Estimates for ideal, clean interfaces

rock-salt niobium nitride (100) covered by tetragonal TiAlN2 (001) [rock salt (100)] by ML-predicted r2SCAN+rVV10 -> separation work 1.58 J/m²
hexagonal boron nitride (0001) covered by trigonal nickel ditelluride (0001) by ML-predicted r2SCAN+rVV10 (remark: this method failed a lab check: work of separation) -> separation work 0.31 J/m²
delafossite PtCoO2 (0001) covered by Cu3Au-type HfIr3 (111) by ML-predicted r2SCAN+rVV10 -> separation work 6.41 J/m²
cubic strontium sulfide (100) covered by cubic lanthanum nitride (100) by ML-predicted r2SCAN+rVV10 -> separation work 0.5 J/m²
cubic HfRu (100) covered by cubic TmMg (110) by ML-predicted r2SCAN+rVV10 -> separation work 4.05 J/m²
orthorhombic zinc orthostannate (010) [spinel (110)] covered by tetragonal TiAlN2 (001) [rock salt (100)] by ML-predicted r2SCAN+rVV10 (remark: this method failed a lab check: work of separation) -> separation work 3.81 J/m²
film of niobium (110) on V-terminated trivanadium silicide (001) by ML-predicted r2SCAN+rVV10 (remark: this method has passed no lab check, and failed one on pairs that react) -> ideal work of separation (W_sep) 4.23 J/m²
I41md NbAs(001) on P6/mmm YB2(11-20) by ML-predicted r2SCAN+rVV10 -> separation work 3.37 J/m²
face-centered cubic gold (111) covered by orthorhombic BaAg2 (011) by ML-predicted r2SCAN+rVV10 -> separation work 1.78 J/m²
tetragonal Ba3In2O6 (001) covered by cubic BaNbO3 (100) by ML-predicted r2SCAN+rVV10 (remark: this method failed a lab check: work of separation) -> separation work 3.12 J/m²
R-3c Ti2O3(11-20) on Cmmm Ta5B6(010) by ML-predicted r2SCAN+rVV10 -> separation work 2.73 J/m²
t-ZrO2 (100) covered by cubic lanthanum tristannide (100) by ML-predicted r2SCAN+rVV10 (remark: this method failed a lab check: work of separation) -> separation work 1.08 J/m²
P-6m2 MoP(10-10) on I4/m Ti4O5(100) by ML-predicted r2SCAN+rVV10 -> separation work 2.73 J/m²
rhombohedral neodymium aluminate (01-12) covered by B1 holmium nitride (100) by ML-predicted r2SCAN+rVV10 -> separation work 1.22 J/m²
monoclinic SrBi2O4 (100) covered by cubic AuZn (110) by ML-predicted r2SCAN+rVV10 (remark: this method failed a lab check: work of separation) -> separation work 0.72 J/m²
Pm-3m Po(100) on P6/mmm LaZn5(10-10) by ML-predicted r2SCAN+rVV10 -> separation work 1.72 J/m²
tetragonal barium titanate (100) covered by tetragonal tungsten disilicide (001) by ML-predicted r2SCAN+rVV10 (remark: this method failed a lab check: work of separation) -> separation work 1.84 J/m²
B1 neodymium monotelluride (100) covered by orthorhombic tungsten diphosphide (021) by ML-predicted r2SCAN+rVV10 -> separation work 1.71 J/m²
cubic yttrium monoselenide (100) covered by inverse perovskite Ti3AlN (100) by ML-predicted r2SCAN+rVV10 -> separation work 1.87 J/m²
body-centered cubic molybdenum (110) covered by hexagonal YCu5 (11-21) by ML-predicted r2SCAN+rVV10 -> separation work 3.58 J/m²
Pm-3m TiRu(110) on F-43m GaP(100) by ML-predicted r2SCAN+rVV10 (remark: this method failed a lab check: work of separation) -> separation work 3.32 J/m²
Pm-3m TmTl(110) on Fd-3m LaNi2(110) by ML-predicted r2SCAN+rVV10 -> separation work 2.5 J/m²
P4/mmm NbIr(101) on I4/mcm Nb5Si3(101) by ML-predicted r2SCAN+rVV10 -> separation work 4.6 J/m²
Ibam SiSe2(010) on R3m CsGeI3(11-20) by ML-predicted r2SCAN+rVV10 -> separation work 0.16 J/m²
tetragonal lanthanum copper oxyselenide (100) covered by hexagonal titanium diboride (10-12) by ML-predicted r2SCAN+rVV10 (remark: this method failed a lab check: work of separation) -> separation work 1.8 J/m²
cubic iron (100) covered by orthorhombic yttrium monosilicide (001) by ML-predicted r2SCAN+rVV10 -> separation work 3.1 J/m²
orthorhombic potassium triselenide (110) covered by NaCl-type lithium iodide (111) by ML-predicted r2SCAN+rVV10 -> separation work 0.36 J/m²
cubic lanthanum (100) covered by orthorhombic CaTi2O4 (001) by ML-predicted r2SCAN+rVV10 -> separation work 1.77 J/m²
P6/mmm MgB2(10-11) on P63/mmc Ti(10-11) by ML-predicted r2SCAN+rVV10 -> separation work 4.14 J/m²
antifluorite diiridium phosphide (110) covered by cubic LaRh2 (110) by ML-predicted r2SCAN+rVV10 -> separation work 3.86 J/m²
film of titanium nitride (001) on Ti-terminated calcium titanate (010) by ML-predicted r2SCAN+rVV10 (remark: this method failed a lab check: a work of adhesion's change between two substrates) -> ideal work of separation (W_sep) 2.15 J/m²
orthorhombic nickel germanide (101) covered by orthorhombic yttrium monosilicide (001) by ML-predicted r2SCAN+rVV10 -> separation work 2.46 J/m²